Chapter 3 focuses on K2In3Ag0.9Na0.1Se6, with an ML-estimated band gap energy of 1.82 eV. Chapter 3 focuses on OCd3, with an ML-estimated hardness H of 2.7 GPa. Chapter 3 focuses on Zn2CeCN2Cl5, with an ML-estimated formation enthalpy of -1.4 eV atom⁻¹. Chapter 3 focuses on Cr2YH9, with an ML-estimated high-frequency relative permittivity of 6.1. Chapter 3 focuses on CuCeOSe, with an ML-estimated heat conductivity of 2.9 W/(m K).